IrSi7 (Fm-3m)
functional: ML-DFT-r2SCAN
absorption of a small sphere in water (700 to 1350 nm): 5.4 μm²/μm³

Si9AgLa2 (P4/mmm)
functional: ML-DFT-r2SCAN
absorption of a small sphere in water (700 to 1350 nm): 3.8 μm²/μm³

Co3Ni3Cu (R-3m, no. 166)
functional: ML-DFT-r2SCAN
absorption of a small sphere in water (700 to 1350 nm): 3.7 μm²/μm³

Mn3Fe21Tc34 (I-43m, no. 217)
functional: ML-DFT-r2SCAN
absorption of a small sphere in water (700 to 1350 nm): 2.7 μm²/μm³

La2NiZn4Si3 (P-4m2, no. 115)
functional: ML-DFT-r2SCAN
absorption of a small sphere in water (700 to 1350 nm): 5.0 μm²/μm³

Nd3MnN4 (C2/m, no. 12)
functional: ML-DFT-r2SCAN
absorption of a small sphere in water (700 to 1350 nm): 6.5 μm²/μm³

LaCoIn2 (Cmcm, no. 63)
functional: ML-DFT-r2SCAN
absorption of a small sphere in water (700 to 1350 nm): 4.6 μm²/μm³

YZrZnBi2Pd11 (Amm2, no. 38)
functional: ML-DFT-r2SCAN
absorption of a small sphere in water (700 to 1350 nm): 4.6 μm²/μm³